Predictions of a model fitted to DFT for materials that may not exist (not first-principles results)

[ML-HSE] yttrium nickel sulfide (Y4NiS3) (Pm-3m, no. 221): predicted energy band gap = 0.00 eV
[ML-HSE] magnesium manganese bismuth oxide (Mg2MnBiO6) (P2_1/m, no. 11): predicted energy band gap = 1.76 eV